Surrogate-model predictions

{"formula": "CsCuO(010) with an YZn(110) overlayer", "xc": "ML-predicted r2SCAN+rVV10", "remark": "this method failed a lab check: work of separation", "work of separation [J/m²]": 0.91}
{"formula": "Ag3Sn(100) with an YAg(111) overlayer", "xc": "ML-predicted r2SCAN+rVV10", "work of separation [J/m²]": 2.06}
{"formula": "Xe(110) with a NbGe2(0001) overlayer", "xc": "ML-predicted r2SCAN+rVV10", "remark": "this method failed a lab check: work of separation", "work of separation [J/m²]": 0.26}
{"formula": "Zn3Mo2O9(001) with a NiGe(101) overlayer", "xc": "ML-predicted r2SCAN+rVV10", "remark": "this method failed a lab check: work of separation", "work of separation [J/m²]": 1.16}